Machine-learning estimates, not calculations

cuprite Cu2O, Si interstitial in charge state 0
functional: ML-predicted HSE06
migration barrier: 0.7 eV

corundum (Al2O3), Sr-on-Al substitution in the first coordination shell of the Cu interstitial
functional: ML-predicted HSE06
remark: shallow levels aren't counted
CBM-referenced depth of ε(0/-2): 0.68 eV

β-Si3N4, As_Si substitutional defect and a vacant Si site side by side
functional: surrogate HSE06
remark: shallow levels aren't counted
-2/-3 level, VBM-referenced: 2.76 eV

cubic In2O3, interstitial K next to interstitial K
functional: ML-predicted HSE06
binding energy with the Fermi level at mid-gap: -0.24 eV